These calculated values have been blurred a little, so none is exact

{"compound": "Al2O3", "space_group": "C2/m", "system": "zinc migration by the vacancy mechanism, θ-phase, on Al's site, paired with a vacancy of Al, charge -4", "method": "approximate r2SCAN", "remark": "The guest and the vacancy have formal charges of one sign, so they may repel, and be kept together only by the definition", "migration enthalpy (along [0 1 0]) [eV]": 1.7}
{"compound": "baddeleyite-type HfO2", "system": "nearest-neighbor pair of Si substituting for Hf and N substituting for O", "method": "approximate HSE06", "remark": "some electrons of N_O–Si_Hf(-2) may be the host's own", "binding energy associated with N_O(-1) + Si_Hf(-1) → N_O–Si_Hf(-2) [eV]": -0.15}